Approximate values: calculated results with some random noise added.

The approximate DFT-r2SCAN prediction for the E(Ga site, GaAs atomic layer 3) − E(main interface site) of Al in place of Ga or In at the interface of In0.25Ga0.75As on GaAs(001) (1.56×10¹⁴ per cm²) is about 0.05 eV.
This section concerns a pair made of an O monovacancy and La on the Hf site in monoclinic hafnium oxide, whose ΔE relative to the closest pair (lowest found, q = +1, d = 3.73 Å) in approximate DFT-r2SCAN is 1.24 eV.
The approximate r2SCAN+rVV10 with HSE06 band edges barrier height for holes going from Na₂Se to Ba₃As₁₄ for cubic Na₂Se (110) grown on monoclinic Ba₃As₁₄ (001) is about 0.51 eV.
For Ag migration by the vacancy mechanism in Mo (Im-3m, bcc, on Mo's site, paired with a vacancy of Mo), approximate DFT-r2SCAN gives the solute-vacancy binding energy (positive = attractive) as about 0.5 eV.
Based on approximate DFT-HSE06, the E_bind (Fermi level at the valence band maximum, isolated defects minus complex) for a pair made of P on the Ge site and B on the Si site in zinc-blende SiGe (F-43m, modeled as an ordered alloy) (remark: B_Si–P_Ge(0) can rearrange into a lower defect; B_Si(-1) can rearrange into a lower defect) is estimated at about 0.45 eV.
For Li(110) on TaSi2(10−11) (C40 structure) (remark: this method failed its lab check), the work of interfacial separation per unit area at the approximate r2SCAN+rVV10 level of theory is 2.17 J/m^2.
For a system consisting of a Cu₃Au (111)/quartz-type SiO₂ (0001) stack, the approximate r2SCAN+rVV10 with HSE06 band edges Schottky barrier height for electrons is about 2.4 eV.
Evaluating the E_seg per defect for the Si-segregated Σ5(210) boundary in Ir (interstitial position 1) with approximate r2SCAN (Ansatz, on a learned potential's structure, grain ang: 15, mesh ang: 48, relaxed ang: 10) gives -1.70 eV.
For diffusion of the Nb(Co)-V(Co) complex in hcp cobalt, we find the approximate DFT-r2SCAN activation energy for diffusion to be 1.98 eV.
Approximate HSE06 + SOC puts the barrier height for electrons going from Al₀.₅₆₂₅Ga₀.₄₃₇₅Sb to In₀.₄₃₇₅Al₀.₅₆₂₅P₀.₄₃₇₅Sb₀.₅₆₂₅ for the interface of Al₀.₅₆₂₅Ga₀.₄₃₇₅Sb with In₀.₄₃₇₅Al₀.₅₆₂₅P₀.₄₃₇₅Sb₀.₅₆₂₅, (001) orientation, at the in-plane lattice constant of GaSb at about -0.14 eV.
According to approximate DFT-r2SCAN, the ΔE relative to the closest pair (lowest found, q = -1, d = 5.31 Å) for Al on Y's site next to Ca on Y's site in cubic Y2O3 (Ia-3) equals about 0.03 eV.
Our approximate DFT-HSE06 estimate of the dopant energy at the interface relative to that in bulk In₀.₅Ga₀.₅P for the Se-on-P substitutional defect at the interface of In₀.₅Al₀.₅P on (001)-oriented In₀.₅Ga₀.₅P (1.55×10¹⁴ atoms/cm²) is 0.1 eV.
In the case of GaN with a B₀.₇Ba₀.₃O₁.₃₅ overlayer (remark: a learned potential made the glass), the barrier height for holes going from GaN to B₀.₇Ba₀.₃O₁.₃₅ from approximate r2SCAN with hybrid band edges is about 1.6 eV.
Approximate DFT-HSE06 predicts the E_bind (neutral pair from neutral constituents, isolated defects minus complex) for a pair made of interstitial H and interstitial H in ZnTe (zinc telluride) to be about 3.91 eV.
Density functional theory with approximate DFT-r2SCAN puts the ΔE relative to the closest pair (lowest found, q = 0, d = 4.81 Å) for a pair made of Sc on the Zr site and F on the O site in monoclinic zirconia (P2₁/c) at 0.2 eV.
The barrier to migration in the [1 0 0] direction that approximate DFT-r2SCAN assigns to Pᵢ migration in polar orthorhombic hafnium oxide (q=-1) is 1.2 eV.
